Sc2Be3Ni9Sb2O20 [Pmn21], interstitial Be by ML-r²SCAN with HSE06 band edges (remark: further charges may be stable) -> E(+1/0) - E_VBM 2.96 eV
MoCe₃Ra₃Cl₁₅ [Imm2, no. 44] by ML-r²SCAN+U+rVV10 -> electron effective mass m* 28 m_e
PuIBrCl [Imm2] by ML-r²SCAN+rVV10 -> modulus of rigidity 9.4 GPa
F-43m CdS(110) on Fdd2 PtF4(010), fit 2 by ML-r²SCAN+rVV10 (remark: this method failed a lab check) -> work of separation W_sep 1.15 J/m²
In0.125Al0.1875Ga0.6875As0.5625P0.4375/In0.25Al0.5Ga0.25P on GaAs(001) by ML-HSE06 + SOC (remark: this method failed a lab check) -> Ev(first layer) - Ev(second layer) 0.42 eV
ZrLa₂CaSe₆ [Pnma, no. 62] by ML-r²SCAN+rVV10 -> heat of formation -2.09 eV per atom
P63/mmc BN(0001) on P4/nmm SrTiN2(001) by ML-r²SCAN+rVV10 with HSE06 band edges -> Ev(film) - Ev(substrate) -3.69 eV
trigonal SrMg₂Sb₂ (0001) covered by cubic Nb (110) by ML-r²SCAN+rVV10 (remark: this method failed a lab check) -> work of separation W_sep 1.75 J/m²
RuSb₄ [P2₁/c, no. 14] by ML-r²SCAN -> modulus of rigidity 52 GPa
glassy Te₀.₃₇Se₀.₃₁Sb₀.₂₂Sr₀.₁ by ML-r²SCAN+rVV10 (remark: a learned potential made the glass) -> energy of formation from the elements -0.28 eV per atom
ZnSe/In₀.₃₇₅Al₀.₀₆₂₅Ga₀.₅₆₂₅As₀.₆₂₅P₀.₃₇₅ heterojunction, pseudomorphic on GaAs(001) by ML-HSE06 + SOC (remark: this method failed a lab check) -> Ev(first layer) - Ev(second layer) -0.79 eV
Dy4GeAsSe2 [P2/m] by ML-r²SCAN+rVV10 -> plasma frequency ωp 3.93 eV
Sr₅B₃O₉Br [C222₁, no. 20] by ML-PBE0 -> predicted VBM–CBM gap 6.28 eV
Pb₂Bi₂S₅ (2L) by ML-r²SCAN+rVV10 (remark: this method failed a lab check) -> ideal work of separation 0.286 J/m²
Be₃Li₃As₂P [P4/nmm, no. 129], C-on-As substitution by ML-HSE (remark: further charges may be stable) -> E(0/-1) - E_VBM 0.00 eV
orthorhombic La₃TaO₇ (001) covered by cubic Ag (111) by ML-r²SCAN+rVV10 (remark: this method failed a lab check) -> work of separation W_sep 0.79 J/m²